Hf2ZnIrPd6Au2 (Pmmm) by ML-r²SCAN → resistivity times mean free path along worst axis 39 ×10⁻¹⁶ Ω m²